About these data: all values are estimated by a machine-learned model of the named method and are neither calculated nor measured. Some random noise has been added.

Modelling the Ag(111)/Si-ended A15-type V3Si(111) stack with S at 0.94 monolayer coverage between the layers (remark: not checked against measurements) with estimated r2SCAN, one finds that the interfacial work of separation (both surfaces relaxed, impurity retained by the one that binds it more strongly) is 0.22 J/m².
Here the relaxed adhesion energy (work per area to split the interface, minimized over which surface keeps the impurity) for the Al(001)/LaScO3(100) (orthorhombic perovskite structure) stack with 1/4 ML of Cl between the layers (remark: this method failed a lab check: a work of adhesion's change between two substrates) is given by estimated r2SCAN+rVV10 as 1.4 J/m2.
If estimated r2SCAN is used for the Re(0001)/YVO4(100) (zircon structure) interface after the addition of C at an areal density of 5.6 nm^-2 (remark: not checked against measurements), the resulting work of adhesion (energy per area to part the interface into relaxed surfaces, leaving the impurity where the energy is lower) is 0.7 J/m².
The estimated r2SCAN+rVV10 number for the work of separation after relaxation of an overlayer of K(110) on TaN(110) (rock salt structure) with 9.8 atoms/nm² of F at the buried interface (remark: this method has passed no lab check, and failed one on pairs that react) is 1.3 J/m².
In the estimated r2SCAN description of Mo(110) on ZrN(110) (rock salt structure) with a sheet density of 6.8e14 O atoms per cm² between them (remark: not checked against measurements), the work of separation is about 1.25 J/m².
The table lists the estimated r2SCAN interfacial work of separation (both surfaces relaxed, impurity retained by the one that binds it more strongly) for the Sn(100)/LiF(001) (rock salt structure) interface after the addition of H at a dose of 4.2e14 cm^-2 (remark: not checked against measurements) as 0.16 J/m2.
Based on estimated r2SCAN, the relaxed work of adhesion for the Re(0001)/X1 oxyorthosilicate-type La2SiO5(-101) boundary decorated with a sheet density of 1.1e15 Cl atoms per cm² (remark: not checked against measurements) is estimated at 0.16 J/m².
For an overlayer of Na(110) on TaB(111) (CrB structure) with N at a coverage of 1.20 ML at the buried interface (remark: this method has passed no lab check, and failed one on pairs that react), the separation energy per unit area (after relaxation, impurity kept on the side that minimizes the energy) at the estimated r2SCAN+rVV10 level of theory is 1.8 J/m².
Within estimated r2SCAN, the impurity-modified work of separation for Cu(001) in contact with valentinite-type Sb2O3(100) across an interface containing 3.8 atoms of Cl per square nanometre (remark: not checked against measurements) comes to 0.0 J/m².
Within estimated r2SCAN, the work of separation after relaxation for an interface holding an amount of C equivalent to 0.57 ML between Cu(111) and Fe2P-type Pd2Si(0001) (remark: not checked against measurements) comes to about 1.2 J/m2.
Turning to the RuAl(110)/baddeleyite-type ZrO2(111) stack with 10.1 atoms/nm² of O between the layers (remark: this method failed a lab check: a work of adhesion's change between two substrates), the estimated r2SCAN+rVV10 relaxed film-substrate work of separation amounts to about 1.8 J/m².
Evaluating the relaxed separation work (lower of the values for leaving the impurity on the film or on the substrate) for an overlayer of CuPd(110) on rutile-type IrO2(100) with O at an areal density of 5.9 nm^-2 at the buried interface (remark: this method has passed no lab check, and failed one on pairs that react) with estimated r2SCAN+rVV10 gives 2.1 J/m2.
The relaxed separation work (lower of the values for leaving the impurity on the film or on the substrate) for the Al(001)/Ga2O3(010) (β-gallia structure) stack with 2.9 H atoms per square nanometre between the layers (remark: this method failed a lab check: a work of adhesion's change between two substrates), according to estimated r2SCAN+rVV10, is 1.8 J/m².
